Surrogate-model predictions

Task: estimate the estimated r2SCAN+rVV10 result for Rh(110) [Fm-3m]/LiTl(100) [Pm-3m].
Answer: work of separation per unit area 3 J m⁻²

Q: What does estimated r2SCAN+rVV10 give for Ti2O(10-10) [P-3m1]/WC(10-10) [P-6m2]?
A: The work of separation per unit area is 5.97 J m⁻².

Q: What does estimated r2SCAN+rVV10 give for ZnS(10-10) [P6_3mc]/Bi2OS2(001) [P4/nmm]?
A: The work of separation per unit area is 0.51 J m⁻².

Task: estimate the estimated r2SCAN+rVV10 result for CuAu3(111) [Pm-3m]/ScNi2(100) [Fd-3m].
Answer: work of separation per unit area 3.42 J m⁻²

Task: estimate the estimated r2SCAN+rVV10 result for P4/mmm CuAu(110) on P4/nmm BiOCl(001) (remark: this method failed a lab check: work of separation).
Answer: work of separation per unit area 0.42 J m⁻²

Q: What does estimated r2SCAN+rVV10 give for HfC(100) [Fm-3m]/ZrB2(10-11) [P6/mmm]?
A: The work of separation per unit area is 2.62 J m⁻².

Q: What does estimated r2SCAN+rVV10 give for ZrB2(0001) [P6/mmm]/HfSe2(0001) [P-3m1] (remark: this method failed a lab check: work of separation)?
A: The work of separation per unit area is 1.89 J m⁻².

Task: estimate the estimated r2SCAN+rVV10 result for NdOCl(001) [P4/nmm]/NaBr(110) [Fm-3m].
Answer: work of separation per unit area 0.34 J m⁻²

Task: estimate the estimated r2SCAN+rVV10 result for SrHg(110) [Pm-3m]/Ba3SnO(110) [Pm-3m].
Answer: work of separation per unit area 0.78 J m⁻²

Task: estimate the estimated r2SCAN+rVV10 result for ScPt3(100) [Pm-3m]/V2AlC(0001) [P6_3/mmc].
Answer: work of separation per unit area 5.39 J m⁻²

Q: What does estimated r2SCAN+rVV10 give for Mo2N(101) [I4_1/amd]/TiSi(110) [Pnma]?
A: The work of separation per unit area is 4.41 J m⁻².

Q: What does estimated r2SCAN+rVV10 give for MoTe2(0001) [P6_3/mmc]/NiCl2(0001) [R-3m]?
A: The work of separation per unit area is 0.28 J m⁻².

Q: What does estimated r2SCAN+rVV10 give for Pm-3n V3Sn(111) on P213 PdGa(111)?
A: The work of separation per unit area is 4.28 J m⁻².

Task: estimate the estimated r2SCAN+rVV10 result for ZnS(110) [F-43m]/NdN(100) [Fm-3m].
Answer: work of separation per unit area 0.9 J m⁻²

Task: estimate the estimated r2SCAN+rVV10 result for MnPt(101) [P4/mmm]/Ru5Si3(010) [Pbam].
Answer: work of separation per unit area 3.59 J m⁻²

Q: What does estimated r2SCAN+rVV10 give for MnO2(110) [P4_2/mnm]/KMgH3(110) [Pm-3m]?
A: The work of separation per unit area is 1.53 J m⁻².